Within ML-r2SCAN, Ti2NbNSi8 (P6/mmm) is found to have a C13 of 72 GPa.
Within ML-r2SCAN, Ag4CS5 (I4) is found to have an ε2 at 0.5 eV excluding the intraband (Drude) term of 36.
TbKH4 (P2_1/m) was studied in ML-r2SCAN+rVV10, where its mass density equals 4.2 g/cm³.
WNi3Cu2 (P-3m1) was studied in ML-r2SCAN, where its ε2 at 633 nm equals 29.